Estimates from a network trained on simulations for materials that may not exist (not calculations)

| compound | functional | remark | interfacial work of separation [J/m^2] |
|---|---|---|---|
| Rh (111) on ZrO₂ (101) (tetragonal zirconia structure) | ML-r2SCAN+rVV10 | this method failed a lab check | 1.52 |
| Nb (110) on Li₂SiO₃ (100) (lithium metasilicate type) | ML-r2SCAN+rVV10 | this method failed a lab check | 0.74 |
| Pd (001) on BN (110) (zinc blende structure) | ML-r2SCAN+rVV10 | this method failed a lab check | 1.79 |
| Zn (0001) on TiSi-terminated Ti₅Si₃ (101̄1) (Mn5Si3 type) | ML-r2SCAN+rVV10 | this method failed a lab check | 2.40 |
| Ag(111) on Sn-ended Zr2SnC(0001) (211 MAX structure) | ML-r2SCAN+rVV10 | this method failed a lab check | 2.03 |
| Co (0001) on MgAl₂O₄ (001) (spinel type) | ML-r2SCAN+rVV10 | this method failed a lab check | 0.89 |
| RuAl (110) on CaMoO₄ (112) (scheelite type) | ML-r2SCAN+rVV10 | this method failed a lab check | 0.93 |
| Au (001) on Nb₂O₅ (100) (B-type pentoxide type) | ML-r2SCAN+rVV10 | this method failed a lab check | 0.65 |
| Sb (0001) on Al₂O₃ (100) (β-gallia structure) | ML-r2SCAN+rVV10 | this method failed a lab check | 0.26 |
| Ru (0001) on MoSi₂ (101) (molybdenum disilicide type) | ML-r2SCAN+rVV10 | this method failed a lab check | 4.70 |
| W (110) on ScPO₄ (100) (zircon type) | ML-r2SCAN+rVV10 | this method failed a lab check | 1.02 |
| Pb(001) on CaWO4(001) (scheelite structure) | ML-r2SCAN+rVV10 | this method failed a lab check | 0.28 |
| Cr (110) on B-terminated NbB₂ (0001) (aluminium diboride type) | ML-r2SCAN+rVV10 | this method failed a lab check | 5.00 |
| Ir (001) on InTaO₄ (010) (wolframite type) | ML-r2SCAN+rVV10 | this method failed a lab check | 1.79 |
| Rh (001) on N-terminated TaN (112̄1) (ε-TaN structure) | ML-r2SCAN+rVV10 | this method failed a lab check | 3.86 |
| CoAl (110) on GeO₂ (101) (rutile structure) | ML-r2SCAN+rVV10 | this method failed a lab check | 2.26 |